Rough figures, taken from calculations and perturbed at random

Task: estimate the approximate HSE result for W on Hf's site next to interstitial H in monoclinic HfO2 [P21/c].
Answer: binding energy (positive if they attract) (W_Hf(+1) + H_i(-1) → W_Hf–H_i(0)) 1.4 eV

Q: What does approximate HSE give for a nearest-neighbor S_O–Mg_Zn pair in B4 ZnO?
A: The binding energy (positive if they attract) (Fermi level at the conduction band's bottom) is -0.38 eV.

Q: What does approximate HSE give for Y on Sn's site next to a vacancy of O in alpha-SnO [P4/nmm] (remark: Y_Sn–v_O(+3) has rearranged away from the named sites)?
A: The binding energy (positive if they attract) (Y_Sn(+1) + v_O(+2) → Y_Sn–v_O(+3)) is -0.21 eV.

Task: estimate the approximate HSE result for a nearest-neighbor Se_As–Ga_As pair in zinc-blende GaAs [F-43m].
Answer: binding energy (positive if they attract) (Ga_As(0) + Se_As(+1) → Ga_As–Se_As(+1)) 0.03 eV